Estimates, from a fitted model

# ML-estimated room-temperature resistivity [μΩ·cm]; ML-estimated formation enthalpy [eV/atom]; ML-estimated indentation hardness [GPa]
La0.6Lu0.4As [Fm-3m] 186, -1.62, 4.34
Yb0.9Ce0.1Mn1.05Ge0.96 232, -0.58, 4.50
Au2CaPb [I4/mmm] 28.6, -0.55, 1.58
GePtTa 225, -0.51, 5.0
ordered HfAl0.5In0.5 38.3, -0.36, 4.24
Gd5In4Pd2 90, -0.75, 3.19
ErGa5Pd 26.0, -0.54, 3.64
B4Ce5Ir5 136, -0.76, 8.4